At the ML-r²SCAN level, 3C-SiC (001) contacted by VCoSi shows an interfacial energy of 2.58 J/m^2.